Machine-learning estimates, not calculations

film of TiSi (110) [Pnma] on Nb3Al2C (110) [P4132]
functional: ML-predicted r2SCAN+rVV10
work of separation: 3.8 J/m²

film of ZrIr3 (100) [Pm-3m] on Pa (110) [I4/mmm]
functional: ML-predicted r2SCAN+rVV10
work of separation: 6.4 J/m²

I4/mcm Ta2Si(211) on F-43m BP(100)
functional: ML-predicted r2SCAN+rVV10
remark: this method failed a lab check: work of separation
work of separation: 3.84 J/m²

film of MoSi2 (001) [I4/mmm] on RuGe (100) [P213]
functional: ML-predicted r2SCAN+rVV10
remark: this method failed a lab check: work of separation
work of separation: 3.73 J/m²